{"compound": "amorphous Ti53S47 oxide", "method": "ML-HSE06", "remark": "a learned potential made the glass", "estimated band gap including tail states [eV]": 3.93}